Approximate values: calculated results with some random noise added.

Using approximate r²SCAN, we find that the solute–vacancy pair binding energy (negative = repulsive) for Re migration by the vacancy mechanism in Mo (Im-3m, bcc, on Mo's site, paired with a vacancy of Mo) is about 0.18 eV.
Note that the approximate r²SCAN solute–vacancy pair binding energy (negative = repulsive) for diffusion of copper-site gallium via copper vacancies in copper (Cu) is 0.17 eV.
Estimated solute–vacancy pair binding energy (negative = repulsive) for diffusion of tungsten-site platinum via tungsten vacancies in wolfram (W) (approximate r²SCAN): about 0.8 eV.
At the approximate r²SCAN level, the solute–vacancy pair binding energy (negative = repulsive) for Mn migration by the vacancy mechanism in Mo (Im-3m, bcc, on Mo's site, paired with a vacancy of Mo) is about 0.10 eV.
